| crystal | symmetry | system | theory | remark | result |
|---|---|---|---|---|---|
| Rh3GaSe6 | Cmc21 | - | ML-r²SCAN | - | r2SCAN-calculated gap in the absence of spin-orbit effects 0.38 eV |
| Ag2HgSiS4 | Pmn21 | Al_Si | ML-HSE | further charges may be stable | (+/0) donor level below the conduction band 1.59 eV |
| aluminium nitride (AlN) | P42/mnm | H_i, in the growth limit that most favours this defect | ML-r²SCAN with HSE06 band edges | further charges may be stable | defect formation energy at the valence band maximum (q = 0) 3.55 eV |
| Na2RbPuF8 | C2 | neutral V_Rb, Rb-rich limit | ML-r²SCAN+U | - | net moment change -0.79 μB |
| Th2Se5 | Pbcn | F_Se, in the growth limit that most favours this defect | ML-r²SCAN with HSE06 band edges | further charges may be stable | defect formation energy at the valence band maximum (q = -1) 2.78 eV |
| Sc3AgRu2 | P4/mmm | - | ML-r²SCAN | - | ε2^inter(2 eV) 13.8 |
| Cs3CuF5 | P1 | - | ML-r²SCAN+U+rVV10 | - | net spin moment 0.101 μ_B/atom |
| La4AlTl3Si4 | P-1 | - | ML-r²SCAN+rVV10 | - | density of states at the Fermi level 0.360 per eV per atom |
| ZrTb5 | P-3m1 | - | ML-r²SCAN+rVV10 | - | density of states at the Fermi level 1.03 per eV per atom |
| La2Sc9Al21Sb6 | P321 | - | ML-r²SCAN | - | minimum unscreened plasma energy over polarizations 1.98 eV |
| film of Sr(111) on Sr-terminated orthorhombic perovskite-structured SrHfO3(010) | - | - | ML-r²SCAN+rVV10 | this method failed a lab check | work of adhesion (limited to the metal's work of cohesion) 0.83 J/m^2 |
| dicesium pentasulfide (Cs2S5) | Cc | - | ML-r²SCAN+rVV10 and r²SCAN | - | frequency of the strongest IR mode 328 1/cm |